hexagonal NdPdSb (P6₃/mmc); ML-r2SCAN; phonon-limited resistivity at 300 K 59 μΩ cm
Hf2AgN (Cmcm); ML-r2SCAN; phonon-limited resistivity at 300 K 41.8 μΩ cm
orthorhombic ScCuAu (Cmcm); ML-r2SCAN; phonon-limited resistivity at 300 K 15.0 μΩ cm
trigonal HfAl₄C₄ (P3̄m1); ML-r2SCAN; phonon-limited resistivity at 300 K 81 μΩ cm
LiLaBi2 (Cmcm); ML-PBEsol+SOC; phonon-limited resistivity at 300 K 40.5 μΩ cm
hexagonal Ca₅Si₃ (P6₃/mcm); ML-r2SCAN; phonon-limited resistivity at 300 K 154 μΩ cm
orthorhombic YSnSi₂ (Cmcm); ML-r2SCAN; phonon-limited resistivity at 300 K 20.9 μΩ cm
cubic Be₁₃Sb (Fm3̄c); ML-PBEsol+SOC; phonon-limited resistivity at 300 K 16.8 μΩ cm
hexagonal Nb₃CN₄ (P6̄m2); ML-r2SCAN; phonon-limited resistivity at 300 K 54 μΩ cm
tetragonal Ba₂ScSi₂Ir₂ (I4/mmm); ML-r2SCAN; phonon-limited resistivity at 300 K 47 μΩ cm
monoclinic Ta₄In (C2/m); ML-r2SCAN; phonon-limited resistivity at 300 K 64 μΩ cm
tetragonal SrIr₂Ge₂ (I4/mmm); ML-r2SCAN; phonon-limited resistivity at 300 K 16.7 μΩ cm
monoclinic Hf₇As₄ (C2/m); ML-PBEsol; phonon-limited resistivity at 300 K 102 μΩ cm
hexagonal ZrTa₄S₈ (P6₃/mmc); ML-r2SCAN; phonon-limited resistivity at 300 K 71 μΩ cm
Li2Ce2Ge3 (Cmcm); ML-r2SCAN; phonon-limited resistivity at 300 K 105 μΩ cm
cubic HfMg₂ (Fd3̄m); ML-PBEsol+SOC; phonon-limited resistivity at 300 K 41.2 μΩ cm